ML-r²SCAN+U gives CaVO(SeO3)2 [P2_1/c, #14] a pressure coefficient of the band gap dE_g/dP of -28 meV/GPa.

ML-r2SCAN meta-GGA predicts that CsN3 [I4/mcm, #140] has a pressure coefficient of the band gap dE_g/dP of 14 meV/GPa.

ML-r2SCAN meta-GGA gives RaBiH5 [Pbcm, #57] a pressure coefficient of the band gap dE_g/dP of -32 meV/GPa.

ML-r²SCAN+rVV10 predicts that Sr2CaSnF8 [P-62m, #189] has a pressure coefficient of the band gap dE_g/dP of -1 meV/GPa.

ML-r²SCAN+rVV10 predicts that C14H16CrN2O6 [P2_1/c, #14] has a pressure coefficient of the band gap dE_g/dP of -31 meV/GPa.

ML-r2SCAN meta-GGA gives Sr6TeSO12 [Pc, #7] a pressure coefficient of the band gap dE_g/dP of 49 meV/GPa.

ML-r²SCAN+U predicts that Ac2CoF8 [R-3c] has a pressure coefficient of the band gap dE_g/dP of -11 meV/GPa.

ML-r2SCAN meta-GGA predicts that Na6O(PO4)I [F-43m, #216] has a pressure coefficient of the band gap dE_g/dP of 87 meV/GPa.

ML-r2SCAN meta-GGA gives Ba7NaCa4Ir4O24 [P2_1/c, #14] a pressure coefficient of the band gap dE_g/dP of -6 meV/GPa.

ML-r2SCAN meta-GGA predicts that BaCu4O5 [P4/m, #83] has a pressure coefficient of the band gap dE_g/dP of 4 meV/GPa.

ML-r²SCAN+rVV10 predicts that LiSnI4 [P2_1/c, #14] has a pressure coefficient of the band gap dE_g/dP of -133 meV/GPa.

ML-r2SCAN meta-GGA predicts that Ba2La2O5 [Cmce] has a pressure coefficient of the band gap dE_g/dP of -6 meV/GPa.